Rough figures, taken from calculations and perturbed at random.

System: antimony substituted for germanium or silicon at the interface of Si₀.₅Ge₀.₅ grown on Si(110) (1.19×10¹⁴/cm²) (remark: the alloy is an ordered stand-in); functional: approximate r2SCAN; energy relative to the main interface site (in place of Si, in the third atomic layer of Si): 0.03 eV.
The approximate r2SCAN functional places the unrelaxed work of separation for ZrO₂ covered by Zr (remark: a learned potential made the glass) at 3.55 J/m².
At the approximate HSE06 level, the binding energy (positive if they attract) (Ca_Y(-1) + Zr_Y(+1) → Ca_Y–Zr_Y(0)) for Ca on Y's site next to Zr on Y's site in cubic Y2O3 (Ia-3) is about 0.5 eV.
Note that the approximate HSE06 transition level below conduction band (-1/-2) for N on C's site next to a vacancy of Si in 4H-SiC (P63mc) (remark: N_C–v_Si can rearrange into a lower defect) is 0.6 eV.
